Machine-learning estimates, not calculations

Formula & Case & Theory & Result \\
\hline
β-Ga2O3 & Mn_i defect directly beside F occupying one O site & ML-estimated HSE06 & binding energy of the complex formed via F_O(+1) + Mn_i(+1) → F_O–Mn_i(+2) -0.37 eV \\
c-BAs & F on As's site next to Zn on B's site & estimated HSE06 & binding energy of the +1 complex 2.39 eV \\